# Approximate values from a learned model for possibly hypothetical materials (not calculations)

Within ML-r2SCAN+U, CuMgCoF6 (space group C2/c) is found to have an E(lowest non-FM order) − E(FM) of -5 meV per magnetic atom.